Machine-learning estimates for real and hypothetical materials (not calculations):

the Ti₃C₂Cl₂/1L-WSi₂N₄ contact was studied in ML-r²SCAN+rVV10 with HSE06 band edges (remark: this method failed a lab check), where its φBn equals 1.90 eV. Within ML-r²SCAN+rVV10 with HSE06 band edges, monolayer Sb2Te3 on Mo(111) (remark: this method failed a lab check) is found to have a φBn of -0.26 eV. the AuIn₂(111)/1L-Bi₂Te₃ contact was studied in ML-r²SCAN+rVV10 with HSE06 band edges (remark: this method failed a lab check), where its φBn equals -0.75 eV. the Zr(0001)/1L-ZrSe₃ contact was studied in ML-r²SCAN+rVV10 with HSE06 band edges (remark: this method failed a lab check), where its φBn equals 0.07 eV. the ZrSiTe/1L-WSSe (Se side down) contact was studied in ML-r²SCAN+rVV10 with HSE06 band edges (remark: this method failed a lab check), where its φBn equals 1.62 eV. the TiC(100)/1L-MoSi₂N₄ contact was studied in ML-r²SCAN+rVV10 with HSE06 band edges (remark: this method failed a lab check), where its φBn equals 0.77 eV. the VN(100)/1L-PtS₂ contact was studied in ML-r²SCAN+rVV10 with HSE06 band edges (remark: this method failed a lab check), where its φBn equals 0.65 eV. Within ML-r²SCAN+rVV10 with HSE06 band edges, the Re(101̄0)/1L-SnS contact (remark: this method failed a lab check) is found to have a φBn of 0.65 eV. the V(110)/1L-PbI₂ contact was studied in ML-r²SCAN+rVV10 with HSE06 band edges (remark: this method failed a lab check), where its φBn equals 1.10 eV. Within ML-r²SCAN+rVV10 with HSE06 band edges, monolayer MoSe2 on NbC(100) (remark: this method failed a lab check) is found to have a φBn of 0.30 eV. Within ML-r²SCAN+rVV10 with HSE06 band edges, the WSi₂(110)/1L-SnS₂ contact (remark: this method failed a lab check) is found to have a φBn of 0.37 eV. Within ML-r²SCAN+rVV10 with HSE06 band edges, the Ir(110)/1L-ZrS₃ contact (remark: this method failed a lab check) is found to have a φBn of 0.31 eV. the Rh(100)/1L-phosphorene contact was studied in ML-r²SCAN+rVV10 with HSE06 band edges (remark: this method failed a lab check), where its φBn equals 0.38 eV. Within ML-r²SCAN+rVV10 with HSE06 band edges, monolayer SnS2 on Ni(111) (remark: this method failed a lab check) is found to have a φBn of 0.33 eV. the Pt(111)/1L-antimonene contact was studied in ML-r²SCAN+rVV10 with HSE06 band edges (remark: this method failed a lab check), where its φBn equals 0.98 eV. Within ML-r²SCAN+rVV10 with HSE06 band edges, the NbS₂/1L-GaTe contact (remark: this method failed a lab check) is found to have a φBn of 1.80 eV.